{"formula": "Sc8Co2Bi", "sg": "#12", "xc": "ML-DFT-HSE06", "estimated energy band gap [eV]": 0.00}
{"formula": "Ir(110)/1L-ZrNCl junction", "xc": "ML-r2SCAN+rVV10", "ideal work of separation (unrelaxed) [J/m²]": 0.64}
{"formula": "TlIn6Cu6Al11Te24", "sg": "#5", "xc": "ML-r2SCANh", "estimated energy band gap [eV]": 1.45}
{"formula": "Cu3InO3", "sg": "#225", "xc": "ML-r2SCAN+U", "hole effective mass mh* [m_0]": 3.3}